Machine-learning estimates, not calculations

Formula, Theory, Remark, Result
Pm-3m Pd3Sn(111) on Pm-3m NbIr3(110), ML-r²SCAN+rVV10, -, ideal work of separation (W_sep) 3.8 J/m²
film of CdO(100) (Fm-3m) on Tl2PtCl6(110) (Fm-3m), ML-r²SCAN+rVV10, -, ideal work of separation (W_sep) 0.3 J/m²
film of CuAu3(111) (Pm-3m) on Co(111) (Fm-3m), ML-r²SCAN+rVV10, -, ideal work of separation (W_sep) 3.1 J/m²
film of Ta2GaC(0001) (P63/mmc) on Hf5Ge3(0001) (P63/mcm), ML-r²SCAN+rVV10, -, ideal work of separation (W_sep) 4.4 J/m²
Im-3m Li(100) on Cmcm Gd3NbO7(111), ML-r²SCAN+rVV10, this method failed a lab check: work of separation, ideal work of separation (W_sep) 1.7 J/m²
film of NbGa3(001) (I4/mmm) on SrZrO3(010) (Pnma), ML-r²SCAN+rVV10, this method failed a lab check: work of separation, ideal work of separation (W_sep) 1.3 J/m²
film of AlAs(110) (F-43m) on CsCl(100) (Pm-3m), ML-r²SCAN+rVV10, -, ideal work of separation (W_sep) 0.7 J/m²
film of Au(111) (Fm-3m) on TaAs(001) (I41md), ML-r²SCAN+rVV10, -, ideal work of separation (W_sep) 3.6 J/m²
film of ZrH2(101) (I4/mmm) on Ta5Ge3(101) (I4/mcm), ML-r²SCAN+rVV10, -, ideal work of separation (W_sep) 2.7 J/m²
film of Pd4S(110) (P-421c) on PtGe(011) (Pnma), ML-r²SCAN+rVV10, -, ideal work of separation (W_sep) 3.2 J/m²
film of Co2AlSi2(0001) (P-3m1) on Nb3Si2(100) (P4/mbm), ML-r²SCAN+rVV10, -, ideal work of separation (W_sep) 3.6 J/m²
film of Nb5N6(0001) (P63/mcm) on LuS(100) (Fm-3m), ML-r²SCAN+rVV10, -, ideal work of separation (W_sep) 1.4 J/m²
Ba(110) on MoO2(010) (tugarinovite structure), ML-r²SCAN+rVV10, "this method has passed no lab check, and failed one on pairs that react", separation work 2.3 J/m²
film of LaOBr(001) (P4/nmm) on Ag2O(100) (Pn-3m), ML-r²SCAN+rVV10, -, ideal work of separation (W_sep) 0.7 J/m²
film of Nb(110) (Im-3m) on Ge3N4(10-10) (P31c), ML-r²SCAN+rVV10, this method failed a lab check: work of separation, ideal work of separation (W_sep) 4.4 J/m²
P-31c Ti6O(0001) on Fd-3m YRh2(111), ML-r²SCAN+rVV10, -, ideal work of separation (W_sep) 3.9 J/m²
P63/mmc AlTi4N3(0001) on Fm-3m Ag(100), ML-r²SCAN+rVV10, -, ideal work of separation (W_sep) 3.3 J/m²
film of Rh(100) (Fm-3m) on BiOBr(001) (P4/nmm), ML-r²SCAN+rVV10, this method failed a lab check: work of separation, ideal work of separation (W_sep) 0.9 J/m²
film of Rb2Se(110) (Fm-3m) on CdF2(110) (Fm-3m), ML-r²SCAN+rVV10, -, ideal work of separation (W_sep) 1.1 J/m²
film of Ti3AlN(110) (Pm-3m) on VNi3(001) (I4/mmm), ML-r²SCAN+rVV10, -, ideal work of separation (W_sep) 4.5 J/m²
film of Bi2O2Te(103) (I4/mmm) on CsAu(110) (Pm-3m), ML-r²SCAN+rVV10, -, ideal work of separation (W_sep) 0.6 J/m²
Fm-3m Al(100) on I4/mcm TlInTe2(100), ML-r²SCAN+rVV10, this method failed a lab check: work of separation, ideal work of separation (W_sep) 0.4 J/m²
film of IrO2(100) (P42/mnm) on WC(10-11) (P-6m2), ML-r²SCAN+rVV10, -, ideal work of separation (W_sep) 4.2 J/m²
interface between Ta(110) and Y-terminated YB2(11−21), ML-r²SCAN+rVV10, "this method has passed no lab check, and failed one on pairs that react", separation work 2.3 J/m²
film of SrGa4(112) (I4/mmm) on TaB2(10-12) (P6/mmm), ML-r²SCAN+rVV10, -, ideal work of separation (W_sep) 2.7 J/m²
film of Ir(111) (Fm-3m) on Ta(100) (Im-3m), ML-r²SCAN+rVV10, -, ideal work of separation (W_sep) 5.8 J/m²
film of Nb5Si3(100) (I4/mcm) on CaWO4(001) (I41/a), ML-r²SCAN+rVV10, this method failed a lab check: work of separation, ideal work of separation (W_sep) 1.7 J/m²
film of Cu3TaTe4(110) (P-43m) on SrSnO3(010) (Pnma), ML-r²SCAN+rVV10, -, ideal work of separation (W_sep) 0.6 J/m²
film of Tm(0001) (P63/mmc) on Rb2TeCl6(111) (Fm-3m), ML-r²SCAN+rVV10, this method failed a lab check: work of separation, ideal work of separation (W_sep) 2.2 J/m²
film of Hf5Al3N(10-10) (P63/mcm) on LiC(101) (Immm), ML-r²SCAN+rVV10, this method failed a lab check: work of separation, ideal work of separation (W_sep) 1.2 J/m²
film of Cr3C2(001) (Pnma) on Nb3Au(110) (Pm-3n), ML-r²SCAN+rVV10, -, ideal work of separation (W_sep) 4.7 J/m²
film of ZrSi(111) (Cmcm) on NaF(100) (Fm-3m), ML-r²SCAN+rVV10, this method failed a lab check: work of separation, ideal work of separation (W_sep) 0.6 J/m²